At the ML-HSE06 level, YIr(BO$_3$)$_2$ (R-3, rhombohedral) shows a predicted band gap of 4.16 eV.
At the ML-r2SCAN, quasi-harmonic to first order level, HfZrGe2O8 (P-421m) shows a mean linear thermal expansion at 300 K by r2SCAN of 3.9 10⁻⁶/K.
At the ML-r2SCAN+rVV10 level, Si$_{0.76}$Ge$_{0.24}$O$_{0.511}$N$_{0.992}$ glass (remark: a learned potential made the glass) shows a formation energy of -1.40 eV/atom.
At the ML-r2SCAN+rVV10 level, amorphous Si53H37O10 at 1.826 g/cm³ (remark: a learned potential made the glass) shows a formation energy of -0.27 eV/atom.
According to ML-r2SCAN+rVV10, YO$_{1.072}$N$_{0.285}$ glass (remark: a learned potential made the glass) has a density of 5.03 g/cm³.
At the ML-DD-RSH-CAM level, a Mg$_{\mathrm{Sb}}$ center in CdInSbTe (R3m, rhombohedral) (remark: further charges may be stable) shows a transition level above valence band (0/-1) of 0.31 eV.
According to ML-r2SCAN, quasi-harmonic to first order, ScZnCr$_6$ (I4/m, tetragonal) has a mean linear thermal expansion at 300 K by r2SCAN of 13.1 10⁻⁶/K.
According to ML-r2SCAN+U, Zn$_2$Ni$_4$MoO$_8$ (Immm, orthorhombic) has a predicted band gap of 1.13 eV.